Predictions of a model fitted to DFT:

Calculations on BaY4Rh4 (space group I4/m, no. 87) with ML-r2SCAN yield a predicted band gap of 0.0 eV.

Calculations on orthorhombic Cu2SnTe3(101) grown on orthorhombic SiSe2(010) with ML-r²SCAN+rVV10 (remark: this method failed a lab check) yield a work of separation of 0.2 J/m².

With ML-r2SCAN, we obtain for Ba4Rh6S13 (space group Iba2) a formation energy of -1.2 eV per atom.

Calculations on Co alloyed with H (T = 600 K) with ML-r2SCAN yield a free energy of segregation to grain boundaries of -0.2 eV.